Estimates for ideal, clean interfaces

orthorhombic platinum dioxide (010)/trigonal Hf₂N₂S(0001) junction by ML-estimated r2SCAN+rVV10 → work of separation per unit area 2.34 J/m2